A fitted model's guesses (not simulated directly):

amorphous Sr74P13Mg7B6 oxide
functional: ML-r2SCAN+rVV10
remark: a learned potential made the glass
Young's modulus: 56 GPa